| Compound | Method | Remark | Valence band offset (first layer relative to the second layer) [eV] |
|---|---|---|---|
| NaTaO3/CaZr0.75Sn0.25O3 on LaAl0.5Y0.5O3(001) | an ML model of a dielectric-dependent hybrid + spin-orbit coupling | this method failed a lab check | 0.39 |
| NaSbO3/Pb0.5Ba0.5SnO3 heterojunction, (001) orientation, at the in-plane lattice constant of NaTaO3 | an ML model of a dielectric-dependent hybrid + spin-orbit coupling | this method failed a lab check | -1.20 |
| Ag0.5Na0.5TaO3/Y0.5La0.5ScO3 heterojunction, (001) orientation, at the in-plane lattice constant of SrTiO3 | an ML model of a dielectric-dependent hybrid + spin-orbit coupling | this method failed a lab check | 0.50 |
| β-AlGaO3/β-Al0.75In0.5Ga0.75O3 heterojunction, (001) orientation, at the in-plane lattice constant of β-Ga2O3 | an ML model of a dielectric-dependent hybrid + spin-orbit coupling | this method failed a lab check | -0.24 |
| La0.5Bi0.5Al0.75Sc0.25O3/LaSc0.25Al0.75O3 heterojunction, (001) orientation, at the in-plane lattice constant of SrTiO3 | an ML model of a dielectric-dependent hybrid + spin-orbit coupling | this method failed a lab check | 0.36 |
| Ba0.5Ca0.5Zr0.75Ge0.25O3/BaTiO3 heterojunction, (001) orientation, at the in-plane lattice constant of SrTiO3 | an ML model of a dielectric-dependent hybrid + spin-orbit coupling | this method failed a lab check | -0.75 |
| BaTi0.75Sn0.25O3/KNb0.5Ta0.5O3 heterojunction, (001) orientation, at the in-plane lattice constant of Ba0.5Ca0.5Hf0.75Ge0.25O3 | an ML model of a dielectric-dependent hybrid + spin-orbit coupling | this method failed a lab check | -0.07 |
| Ba0.5Sr0.5Zr0.25Hf0.75O3/BiScO3 on Ba0.5Sr0.5TiO3(001) | an ML model of a dielectric-dependent hybrid + spin-orbit coupling | this method failed a lab check | -1.37 |
| β-Al1.25In0.5Ga0.25O3/β-Al1.25In0.25Ga0.5O3 heterojunction, (001) orientation, at the in-plane lattice constant of β-Al0.5Ga1.5O3 | an ML model of a dielectric-dependent hybrid + spin-orbit coupling | this method failed a lab check | 0.16 |
| Pb0.5Ca0.5HfO3/Pb0.5Sr0.5HfO3 heterojunction, (001) orientation, at the in-plane lattice constant of PbSnO3 | an ML model of a dielectric-dependent hybrid + spin-orbit coupling | this method failed a lab check | 0.19 |
| β-AlGa0.75In0.25O3/β-Al1.5In0.25Ga0.25O3 heterojunction, (−201) orientation, at the in-plane lattice constant of β-Ga2O3 | an ML model of a dielectric-dependent hybrid + spin-orbit coupling | this method failed a lab check | 0.14 |
| SrTiO3/Pb0.5Ba0.5SnO3 heterojunction, (001) orientation, at the in-plane lattice constant of KTaO3 | an ML model of a dielectric-dependent hybrid + spin-orbit coupling | this method failed a lab check | 0.13 |
| β-Al1.5In0.25Ga0.25O3/β-In0.25Al0.75GaO3 heterojunction, (001) orientation, at the in-plane lattice constant of β-Ga2O3 | an ML model of a dielectric-dependent hybrid + spin-orbit coupling | this method failed a lab check | -0.26 |
| KTa0.5Nb0.5O3/SrHfO3 on KTaO3(001) | an ML model of a dielectric-dependent hybrid + spin-orbit coupling | this method failed a lab check | 0.30 |
| β-Ga2O3/β-AlGaO3 heterojunction, (−201) orientation, at the in-plane lattice constant of β-Al0.5In0.25Ga1.25O3 | an ML model of a dielectric-dependent hybrid + spin-orbit coupling | this method failed a lab check | 0.17 |
| SrSnO3/KTaO3 heterojunction, (001) orientation, at the in-plane lattice constant of K0.5Ag0.5SbO3 | an ML model of a dielectric-dependent hybrid + spin-orbit coupling | this method failed a lab check | -0.41 |
| KSbO3/NaSbO3 heterojunction, (001) orientation, at the in-plane lattice constant of SrTiO3 | an ML model of a dielectric-dependent hybrid + spin-orbit coupling | this method failed a lab check | 0.43 |
| Ca0.5Pb0.5Zr0.5Hf0.5O3/LaSc0.5Al0.5O3 heterojunction, (001) orientation, at the in-plane lattice constant of K0.5Na0.5NbO3 | an ML model of a dielectric-dependent hybrid + spin-orbit coupling | this method failed a lab check | 1.14 |
| PbHfO3/SrHfO3 heterojunction, (001) orientation, at the in-plane lattice constant of SrTiO3 | an ML model of a dielectric-dependent hybrid + spin-orbit coupling | this method failed a lab check | 1.27 |
| La0.5Bi0.5Ga0.75Sc0.25O3/Ba0.5Sr0.5ZrO3 on YLuO3(001) | an ML model of a dielectric-dependent hybrid + spin-orbit coupling | this method failed a lab check | 1.02 |
| Ag0.5K0.5TaO3/SrHfO3 heterojunction, (001) orientation, at the in-plane lattice constant of K0.5Ag0.5NbO3 | an ML model of a dielectric-dependent hybrid + spin-orbit coupling | this method failed a lab check | 0.54 |
| BiScO3/KSb0.75Nb0.25O3 heterojunction, (001) orientation, at the in-plane lattice constant of BaSnO3 | an ML model of a dielectric-dependent hybrid + spin-orbit coupling | this method failed a lab check | 0.78 |
| PbSnO3/BaTi0.5Sn0.5O3 heterojunction, (001) orientation, at the in-plane lattice constant of K0.5Ag0.5NbO3 | an ML model of a dielectric-dependent hybrid + spin-orbit coupling | this method failed a lab check | 0.74 |
| LaSc0.25Al0.75O3/SrSn0.25Hf0.75O3 heterojunction, (001) orientation, at the in-plane lattice constant of SrHfO3 | an ML model of a dielectric-dependent hybrid + spin-orbit coupling | this method failed a lab check | 0.66 |